Crystal & Space group & Method & Electron effective mass [electron masses] \\
\hline
InYTeSe & R3m, rhombohedral & ML-r2SCAN+rVV10 & 0.73 \\
Mn₃BaS₄ & Amm2, orthorhombic & ML-DFT (r2SCAN) & 1.45 \\
VZnK₂S₄ & Fddd, orthorhombic & ML-r2SCAN+rVV10 & 7.0 \\
Pr₄Po₃Ge₄Se₂NCl₇ & C2/c, monoclinic & ML-DFT (r2SCAN) & 0.44 \\
Ga₂InN₃ & P6₃mc, hexagonal & ML-DFT (r2SCAN) & 0.120 \\
Ca6ZrS8 & Fm-3m & ML-r2SCAN+rVV10 & 0.74 \\
V₂O₉Se₂ & P2₁/c, monoclinic & ML-r2SCAN+rVV10 & 5.4 \\
BaPt3O6 & Cmmm & ML-DFT (r2SCAN) & 2.59 \\
Sn₃Ho₂Mn₃S₁₂ & Pmc2₁, orthorhombic & ML-DFT (r2SCAN) & 0.44 \\
Sn₂Mg₃O₇ & Cmc2₁, orthorhombic & ML-DFT (r2SCAN) & 0.34 \\
TiCu4Po4 & P-43m & ML-DFT (r2SCAN) & 1.46 \\
SnInBa₂F₁₀ & C2/c, monoclinic & ML-DFT (r2SCAN) & 5.0 \\
W₃Mn₄Cs₂O₁₆ & R3̄m, rhombohedral & ML-r2SCAN+U & 6.8 \\
Al₂CaSiO₆ & I4̄3m, cubic & ML-DFT (r2SCAN) & 0.48 \\
SnCuY₃Se₇ & P6₃, hexagonal & ML-DFT (r2SCAN) & 0.53 \\
Bi₂NdO₄I & P4/mmm, tetragonal & ML-DFT (r2SCAN) & 0.235 \\